NpNaFr2Cl6 [Fm-3m] / ML-r2SCAN+U shifted to the HSE06 gap / η_max of an ideal 0.5 μm thick solar cell (direct transitions only): 0.1 %
Sn2Pd7Mn [P2/m] / ML-r2SCAN meta-GGA / ρ: 10.6 g/cm3
Na2ZnY6O11 [C2/c] / ML-r2SCAN shifted to the HSE06 gap / double refraction at long wavelengths: 0.0171
Ni4As3O12 [I-42d] / ML-r2SCAN+U / DOS spin polarization at E_F: 100 %